{"compound": "LuY₁₂Mg₄₅", "space_group": "R3m, #160", "method": "ML-DFT (r2SCAN)", "DOS(EF) [per eV per atom]": 0.66}
{"compound": "Ta₂Fe₄CoTcPt₈", "space_group": "P4/mmm, #123", "method": "ML-DFT (r2SCAN)", "DOS(EF) [per eV per atom]": 0.532}
{"compound": "Mn₄Fe₃Al", "space_group": "Cm, #8", "method": "ML-DFT (r2SCAN)", "DOS(EF) [per eV per atom]": 0.557}
{"compound": "Cs₂Ca₆ZrZnSb₃Au₄", "space_group": "P4mm, #99", "method": "ML-r2SCAN+rVV10", "DOS(EF) [per eV per atom]": 0.316}
{"compound": "Sc16Al5N12", "space_group": "Pmma", "method": "ML-DFT-PBEsol", "DOS(EF) [per eV per atom]": 0.242}
{"compound": "Rh2Ga2H", "space_group": "Cmce", "method": "ML-DFT (r2SCAN)", "DOS(EF) [per eV per atom]": 0.282}
{"compound": "Au₂AlCu", "space_group": "Pmmn, #59", "method": "ML-DFT (r2SCAN)", "DOS(EF) [per eV per atom]": 0.255}
{"compound": "La8Co2C", "space_group": "C2/m", "method": "ML-DFT (r2SCAN)", "DOS(EF) [per eV per atom]": 0.88}
{"compound": "CuZn2Bi3", "space_group": "Pnma", "method": "ML-r2SCAN+rVV10", "DOS(EF) [per eV per atom]": 0.329}
{"compound": "CaY₃Pd₄", "space_group": "P4/mmm, #123", "method": "ML-DFT (r2SCAN)", "DOS(EF) [per eV per atom]": 0.519}
{"compound": "Dy₃Co₁₁B₄", "space_group": "P3m1, #156", "method": "ML-DFT (r2SCAN)", "DOS(EF) [per eV per atom]": 0.61}
{"compound": "Sc5GeTe4", "space_group": "R-3m", "method": "ML-r2SCAN+rVV10", "DOS(EF) [per eV per atom]": 0.551}